Estimated by a model fitted to DFT

| compound | symmetry | system | functional | remark | result |
|---|---|---|---|---|---|
| cubic In2O3 | - | Li on In's site next to Sc on In's site | ML-predicted HSE06 | - | reaction energy gain for Li_In(-2) + Sc_In(0) → Li_In–Sc_In(-2) 0.09 eV |
| 4H-SiC | - | +3 state of the interstitial Cr atom | ML-predicted HSE06 | - | migration barrier 2.89 eV |
| anatase (TiO2) | - | S substituting for O adjacent to the In-on-Ti substitution | ML-estimated HSE06 | - | binding energy for In_Ti(-1) + S_O(+6) → In_Ti–S_O(+5) 0.82 eV |
| θ-Al2O3 | C2/m | 1NN complex of substitutional La on the Al site with the Al vacancy | ML-HSE06 | shallow levels aren't counted | 0/-1 ionization level above the VBM 1.41 eV |
| polar orthorhombic HfO2 | Pca21 | first-neighbour pair formed by the Fe-on-Hf substitution and substitutional Si on the Hf site | ML-estimated HSE06 | - | binding energy (positive if they attract) (Fe_Hf(-2) + Si_Hf(0) → Fe_Hf–Si_Hf(-2)) 0.36 eV |
| α-quartz SiO2 | - | complex of an interstitial O atom and the Na_i defect at nearest-neighbour separation | ML-predicted HSE06 | shallow levels aren't counted | 0/-1 charge-state transition energy above the VBM 3.26 eV |
| beta-Ga2O3 | C2/m | nearest-neighbor pair of an oxygen atom at an interstitial site and interstitial fluorine | ML-predicted HSE06 | - | energy lowering upon pairing, F_i(+1) + O_i(+1) → F_i–O_i(+2) 0.26 eV |
| C | Fd-3m | Li on C's site next to Si on C's site | ML-estimated HSE06 | - | association energy for Li_C(-3) + Si_C(0) → Li_C–Si_C(-3) -1.21 eV |
| Hf0.5Zr0.5O2 in hafnia's polar orthorhombic form, with Hf and Zr in alternate (001) planes | - | Cu on Zr's site next to F on O's site | ML-predicted HSE06 | shallow levels aren't counted | ε(-2/-4) above the valence band maximum 5.52 eV |
| cubic CdTe | - | Br_Te substitution beside As substituting for Te | surrogate HSE06 | - | binding energy (positive if they attract) (As_Te(-1) + Br_Te(+1) → As_Te–Br_Te(0)) 0.38 eV |
| zincite (ZnO) | - | nearest-neighbor pair of iodine in place of one oxygen atom and carbon in place of one zinc atom | surrogate HSE06 | - | binding energy (positive if they attract) (C_Zn(0) + I_O(+1) + e⁻ → C_Zn–I_O(0)) 1.35 eV |
| diamond cubic Si | - | nearest-neighbor pair of interstitial Cl and Zn in place of one Si atom | ML-HSE06 | - | equilibrium binding energy at the valence band's top 1.23 eV |